A fitted model's guesses (not calculations)

With ML-r²SCAN with HSE06's shift, we obtain for amorphous 49.2Al2O3-28.6TiO2-9.5La2O3-12.7HfO2 (mol%) (remark: a learned potential made the glass; this method failed a lab check) a predicted optical band gap (Tauc) of 4.5 eV.
Calculations on tetragonal ScCoAlSi2 [I-4m2] with ML-r2SCAN yield a predicted band gap Eg of 0.0 eV.
Calculations on the interface of Hg0.375Mg0.625Se with InAs0.4375P0.5625 on In0.75Al0.25As(001) with ML-HSE06 with spin–orbit coupling (remark: this method failed a lab check) yield a conduction band lineup (InAs0.4375P0.5625 measured from Hg0.375Mg0.625Se) of -0.1 eV.
With ML-r2SCAN, we obtain for Na9CaZr24N36 [P-1] a plasma energy ħω_p of 1.2 eV.
With ML-r²SCAN+rVV10, we obtain for the NiSb2F12 homobilayer (remark: this method failed a lab check) a reversible work of separation per unit interface area of 0.29 J m-2.
Calculations on tetragonal AgCd2AlS4 [I-42m] (for T = 300 K) with ML-r2SCAN yield a kL (no isotope scattering) of 2.2 W/(m K).
Calculations on the (10-10) surface of TiCrAs [P-62m] with ML-r2SCAN yield a surface energy γ of 1.7 J m-2.
Calculations on hexagonal Yb3Ni13B2 [P6/mmm] with ML-r2SCAN yield a plasma energy ħω_p of 2.3 eV.
With ML-r²SCAN+rVV10, we obtain for triclinic Sb2AsBrO6 [P1] a hole mass of 1.8 m_0.
Calculations on K vacancy in K3VO4 [C2/c] (in the growth that favours it most) with ML-r²SCAN with HSE06 band edges (remark: further charges may be stable) yield a formation energy with the Fermi level at midgap of 0.2 eV.
Calculations on Sn(100) in contact with BaO(001) with ML-r²SCAN+rVV10 with HSE06 band edges yield an n-type Schottky barrier height of 1.0 eV.
Calculations on triclinic Ti10Co9Sb10 [P1] with ML-r2SCAN yield a predicted band gap Eg of 0.0 eV.